BaSnO3 (110)/SrS (100) stack by ML-r2SCAN+rVV10 with HSE06 band edges => conduction offset (film less substrate) -2.8 eV
F-43m BeTe(110) on Pm-3m CsHgF3(100) by ML-r2SCAN+rVV10 with HSE06 band edges => conduction offset (film less substrate) 2.0 eV
Fm-3m GeTe(100) on I4/m Ba2CaWO6(001) by ML-r2SCAN+rVV10 with HSE06 band edges => conduction offset (film less substrate) -0.2 eV
Ba3As14 (010)/WSe2 (0001) stack by ML-r2SCAN+rVV10 with HSE06 band edges => conduction offset (film less substrate) 0.0 eV
PbSe (100)/cubic PbTiO3 (100) stack by ML-r2SCAN+rVV10 with HSE06 band edges => conduction offset (film less substrate) -0.5 eV
ErAuSn (110)/SiC (100) (F-43m) stack by ML-r2SCAN+rVV10 with HSE06 band edges (remark: 4f levels left out) => conduction offset (film less substrate) -0.4 eV
GdScO3 (001)/BaMg2P2 (10-11) stack by ML-r2SCAN+rVV10 with HSE06 band edges (remark: 4f levels left out) => conduction offset (film less substrate) 2.3 eV
In4Sn3O12 (001)/Si (110) stack by ML-r2SCAN+rVV10 with HSE06 band edges => conduction offset (film less substrate) -1.1 eV